Output of a DFT surrogate for known or invented materials (not calculations)

Task: estimate the ML-HSE06 result for Al4SiSb2Te [I-4].
Answer: predicted minimum direct band gap 1.67 eV

Task: estimate the ML-r2SCAN result for MgTiPt4Zn2 [No. 123].
Answer: bandwidth of hyperbolic dispersion 0.005 eV

Task: estimate the ML-r2SCAN result for Cu2InAlSe2S2 [No. 5].
Answer: polaronic binding energy of a hole 21.4 meV

Q: What does ML-HSE06 give for RbCsCl2 [No. 38]?
A: The predicted minimum direct band gap is 6.21 eV.

Q: What does ML-r2SCAN give for Ca6La5Mg20ZnIn7 [No. 146]?
A: The resistivity–mean free path product along the best axis is 34.2 ×10⁻¹⁶ Ω m².

Task: estimate the ML-r2SCAN result for Ho3Co2Ge4 [No. 12].
Answer: stiffness matrix element C33 201 GPa

Task: estimate the ML-r²SCAN, against HSE06's band edges result for a Co dopant on a Si site in SiGe [No. 4].
Answer: energy separation between the deepest defect level and the nearest band edge 0.380 eV

Task: estimate the ML-r2SCAN result for ScVCu4Zn2 [No. 123].
Answer: interband part of Im ε(ω) at a photon energy of 1.25 eV 29.4

Q: What does ML-r2SCAN give for Ni2MnSn [No. 225]?
A: The magnitude of the spin polarization at the Fermi level is 28.9 %.

Task: estimate the ML-r2SCAN result for La4Ir [No. 43].
Answer: V/N 36.8 Å³/atom

Q: What does ML-r²SCAN + SOC give for KNaAl2O(AsO4)2 [No. 62]?
A: The spin-splitting parameter α of the valence band is 0.0000 eV Å.

Task: estimate the ML-r²SCAN+rVV10 and r²SCAN result for Sr2Mg2Sb2O [No. 139].
Answer: hole Fröhlich coupling constant 0.98